Crystal & Space group & System & Functional & Remark & Result \\
\hline
melt-quenched amorphous Cu-Ti (22 at.% Ti, balance Cu) & - & - & ML-r2SCAN & a learned potential made the glass & mass per unit volume 7.77 g cm⁻³ \\
amorphous Ge5Se88S7 & - & - & ML-r2SCAN+rVV10 & a learned potential made the glass & mass per unit volume 4.04 g cm⁻³ \\
glassy zinc aluminum gallium indium oxide (Zn0.51Al0.23Ga0.14In0.12O1.245) & - & - & ML-r2SCAN & a learned potential made the glass & static dielectric constant 11.7 \\
Ti20Si5C32 & No. 189 & - & ML-r2SCAN & - & shear modulus μ 163 GPa \\
glassy Ge-Se-S-Ga (29 at.% Se, 15 at.% S and 8 at.% Ga, balance Ge) & - & - & an ML model of a learned potential & - & density (d) 4.44 g cm⁻³ \\
Hf4AlHg2Se8S2 & Cm & - & ML-HSE06 & - & estimated energy band gap 0.04 eV \\
1L-arsenene supported on Tl(10-10) & - & - & ML-r2SCAN+rVV10 with HSE06 band edges & this method failed a lab check & n-type SBH 0.52 eV \\
CaZrO3(001) with a Ba(110) overlayer & - & - & ML-r2SCAN+rVV10 with HSE06 band edges & - & n-type SBH 0.71 eV \\
amorphous Si67Ge33 oxynitride with 43% N & - & - & ML-r2SCAN & a learned potential made the glass & static dielectric constant 6.74 \\
glassy Se-Si-Sb (11 at.% Si and 5 at.% Sb, balance Se) & - & - & an ML model of a learned potential & - & density (d) 3.92 g cm⁻³ \\
GaN covered by a-Nb0.8B0.2O2.3 & - & - & ML-r2SCAN with hybrid band edges & a learned potential made the glass; this method failed a lab check & electron tunneling barrier 0.82 eV \\
MgTi2NbN4 & Cmmm & - & ML-r2SCAN & - & estimated energy band gap 0.00 eV \\
YRbGeCl6 & No. 149 & - & ML-r2SCAN+rVV10 & - & conduction-band effective mass 2.8 m₀ \\
Al2PtSn(102) surface & No. 123 & - & ML-r2SCAN & - & electron work function 4.39 eV \\
Sb & No. 166 & dilute solid solution of tellurium & ML-r2SCAN+rVV10 & - & E_sol relative to the pure solute element -0.04 eV \\
Mo(110) on YSi(111) (CrB structure) & - & - & ML-r2SCAN+rVV10 & this method failed a lab check & interface separation energy 3.33 J/m² \\